| Formula | Space group | System | Theory | Remark | Result |
|---|---|---|---|---|---|
| AgCdF5 | #2 | - | ML-DFT (r2SCAN) | - | predicted band gap 0.99 eV |
| Ca2GdO3 | Immm | (017) surface | ML-r²SCAN+rVV10 | - | vacuum work function 3.27 eV |
| MgPd8Sn2 | #71 | - | ML-DFT (r2SCAN) | - | ω_p 4.69 eV |
| Cs3Ba2UTe6 | #12 | - | ML-hybrid DFT (HSE06) | - | high-frequency dielectric constant ε_∞ 5.39 |
| Mn3InSi5 | Imm2 | (010) surface | ML-DFT (r2SCAN) | - | surface formation energy 1.20 J/m2 |
| Sm2Co2Si2B | C2/m | - | ML-DFT (r2SCAN) | without LO-TO splitting | highest optical phonon frequency at Γ 711 1/cm |
| AlAs0.75P0.25/ZnS0.375Se0.625, coherently strained to (001)-oriented AlAs | - | - | ML-HSE06+SOC | this method failed a lab check | VBO (AlAs0.75P0.25 − ZnS0.375Se0.625) 0.50 eV |
| S7Zn6Ge2 | #227 | (100) slab | ML-RPBE | - | RPBE adsorption energy of H 0.16 eV |
| amorphous Si72Mg22Y6 oxynitride with 49% N | - | - | ML-DFT (r2SCAN) | a learned potential made the glass | static relative permittivity 8.6 |
| AcSI homobilayer | - | - | ML-r²SCAN+rVV10 | this method failed a lab check | work of adhesion 0.236 J/m2 |
| GaN(0001)/Ta interface | - | - | ML-r²SCAN with HSE06 band edges | this method failed a lab check | φ_Bn 0.58 eV |
| La4NbZnAg2 | Cm | - | ML-DFT (r2SCAN) | - | G 13.5 GPa |